Properties predicted by machine learning

[ML-r²SCAN] triclinic NaCa₇(O₂)₈ (No. 1): hole mass = 9.4 m_e
[ML-r²SCAN+rVV10 with HSE06 band edges] cubic HgF₂(111)/tetragonal La₂Pd₂O₅(100) interface: valence offset (film less substrate) = -1.65 eV
[an ML model of a dielectric-dependent hybrid + SOC] La₀.₅Y₀.₅InO₃/Ca₀.₅Pb₀.₅ZrO₃ heterojunction on NdScO₃(001) (remark: this method failed a lab check): electron barrier from the first layer into the second = 0.28 eV
[ML-HSE06 + SOC] Al0.5625Ga0.4375P0.6875Sb0.3125/Si on Ge(110) (remark: this method failed a lab check): hole barrier from the first layer into the second = 0.01 eV
[ML-PBEsol] triclinic Ca₃W₃N₅ (No. 2): shear modulus = 82 GPa
[ML-RPBE] (101) orthorhombic Ca₂TaAl₂CrN₆ surface (No. 62): adsorption energy of H by RPBE = -0.83 eV
[ML-r²SCAN+U] (110) orthorhombic Cu₂FeRh₃O₇ surface (No. 34), from the bulk band edges: ionization potential = 5.05 eV
[ML-r²SCAN+rVV10 with HSE06 band edges] hexagonal GaN(11-20)/cubic BaSnO₃(100) interface: valence offset (film less substrate) = 1.42 eV